Formula, Symmetry, System, Theory, Close anti-site pair energy [eV]
Mg4Ni4GePd3O16, Pnma, "Ni and Mg on each other's sites, charge: 0", ML-DFT-r2SCAN, 0.3
Na4NdDy3Te8, R-3m, "single Dy ↔ Nd site swap, charge: 0", ML-r2SCAN+rVV10, -0.1
NaGdTaNbO7, Imma, "single Nb ↔ Na site swap, charge: 0", ML-DFT-r2SCAN, 2.4
Mg15In5Cu2Rh3, Cmcm, "Mg and Rh on each other's sites, charge: 0", ML-DFT-r2SCAN, 1.4